| formula | symmetry | case | theory | remark | result |
|---|---|---|---|---|---|
| monoclinic CaHf₂Hg(110) | P2₁/m | - | ML-r2SCAN | - | work function Φ 3.24 eV |
| tetragonal RaZnAm₂S₅(112) | I4/mcm | - | ML-r2SCAN | - | work function Φ 4.75 eV |
| MgNb2Ir3 | P-3m1 | (11-20) surface | ML-r2SCAN | - | surface energy σ 1.84 J/m2 |
| YBeTaO5 | C2/c | - | ML-r2SCAN | - | modulus of elasticity in shear 76 GPa |
| La₀.₅Bi₀.₅Al₀.₅Sc₀.₅O₃/AgNbO₃ heterojunction on SrTiO₃(001) | - | - | an ML model of a dielectric-dependent hybrid+SOC | this method failed a lab check | ΔEc (AgNbO₃ relative to La₀.₅Bi₀.₅Al₀.₅Sc₀.₅O₃) -1.47 eV |
| P6₃/mmc Zr₂N₂S (0001)/P3̄m1 SnS₂ (0001) heterostructure | - | - | ML-r2SCAN+rVV10 with HSE06 band edges | - | ΔEv (Zr₂N₂S relative to SnS₂) 1.62 eV |
| orthorhombic Gd₂MoBO₈ | Cmmm | - | ML-r2SCAN+U | - | me* 2.52 m_0 |
| Mo (110)–ML arsenene interface | - | - | ML-r2SCAN+rVV10 | - | ideal work of separation (unrelaxed) 2.06 J/m2 |